Surrogate-model predictions

| Crystal | Space group | System | Functional | Migration barrier [eV] |
|---|---|---|---|---|
| α-quartz GeO2 | No. 152 | diffusion of interstitial nitrogen, +1 charge state | surrogate r²SCAN | 1.38 |
| AlAs | F-43m | Si migration by the interstitial mechanism, zinc-blende, charge +4 | ML-HSE | 2.08 |
| zincblende ZnSe | No. 216 | Va_{Zn}-mediated W_{Zn} diffusion, -3 charge state | ML-r²SCAN | 1.71 |
| rutile TiO2 | No. 136 | diffusion of interstitial cobalt, +1 charge state | ML-estimated r²SCAN | 0.82 |